Machine-learning estimates for real and hypothetical materials (not calculations).

## GaAs0.3125Sb0.6875/AlP0.3125Sb0.6875 on GaAs0.25Sb0.75(001)
ML-HSE06 with spin–orbit coupling results
remark: this method failed a lab check
valence band lineup (GaAs0.3125Sb0.6875 measured from AlP0.3125Sb0.6875): 0.49 eV

## In0.75Al0.25As0.125Sb0.875/In0.6875Al0.125Ga0.1875Sb heterostructure, coherently strained to (001)-oriented InSb
ML-HSE06 with spin–orbit coupling results
remark: this method failed a lab check
valence band lineup (In0.75Al0.25As0.125Sb0.875 measured from In0.6875Al0.125Ga0.1875Sb): -0.07 eV